| compound | functional | remark | formation energy [eV/atom] |
|---|---|---|---|
| amorphous 34.2Al₂O₃-53.7HfO₂-12.1SiO₂ (mol%) | ML-r2SCAN+rVV10 | a learned potential made the glass | -3.41 |
| amorphous Zr69Ba31 oxide | ML-r2SCAN+rVV10 | a learned potential made the glass | -3.56 |
| amorphous Fe47Co21B19W13 | ML-DFT-r2SCAN | a learned potential made the glass | 0.10 |
| amorphous Al52Mo48 oxide | ML-r2SCAN+rVV10 | a learned potential made the glass | -2.69 |
| Ni₇₈Si₁₁W₁₁ metallic glass | ML-DFT-r2SCAN | a learned potential made the glass | -0.05 |
| amorphous Hf43Ta35Ti22 oxide | ML-r2SCAN+rVV10 | a learned potential made the glass | -3.37 |
| Co₅₅P₂₇Ge₁₀Cr₈ metallic glass | ML-DFT-r2SCAN | a learned potential made the glass | -0.18 |
| amorphous In69Ir19Sn12 oxide | ML-r2SCAN+rVV10 | a learned potential made the glass | -1.77 |
| amorphous Bi52Zr33Ti15 oxide | ML-r2SCAN+rVV10 | a learned potential made the glass | -2.48 |
| amorphous Ta50Nb50 | ML-DFT-r2SCAN | a learned potential made the glass | 0.18 |
| a-Si₅₂Te₁₇S₃₁ | ML-r2SCAN+rVV10 | a learned potential made the glass | -0.20 |
| amorphous 72.7ZnO-9.1In₂O₃-13.6SnO₂-4.5Ga₂O₃ (mol%) | ML-r2SCAN+rVV10 | a learned potential made the glass | -1.67 |
| amorphous 67ZrO₂-33SiO₂ (mol%) | ML-r2SCAN+rVV10 | a learned potential made the glass | -3.41 |
| a-Te₈₇Si₁₃ | ML-DFT-r2SCAN | a learned potential made the glass | 0.08 |
| amorphous 89B₂O₃-11Na₂O (mol%) | ML-r2SCAN+rVV10 | a learned potential made the glass | -2.55 |
| Fe₆₉P₂₆Cr₅ metallic glass | ML-DFT-r2SCAN | a learned potential made the glass | -0.14 |
| amorphous 74Bi₂O₃-26Ta₂O₅ (mol%) | ML-r2SCAN+rVV10 | a learned potential made the glass | -1.91 |
| amorphous C74Ge19N7 at 2.592 g/cm³ | ML-r2SCAN+rVV10 | a learned potential made the glass | 0.46 |
| amorphous Si76Ba24 oxynitride with 22% N | ML-r2SCAN+rVV10 | a learned potential made the glass | -2.63 |
| amorphous Y40Si36B24 oxide | ML-r2SCAN+rVV10 | a learned potential made the glass | -3.26 |
| amorphous As41Te27S32 | ML-r2SCAN+rVV10 | a learned potential made the glass | 0.03 |
| amorphous 82.4SnO₂-12.4Ga₂O₃-5.3In₂O₃ (mol%) | ML-r2SCAN+rVV10 | a learned potential made the glass | -1.79 |
| amorphous Ti68W29La3 | ML-DFT-r2SCAN | a learned potential made the glass | 0.19 |
| amorphous 54ZrO₂-31SiO₂-9.2Ta₂O₅-5.7Al₂O₃ (mol%) | ML-r2SCAN+rVV10 | a learned potential made the glass | -3.30 |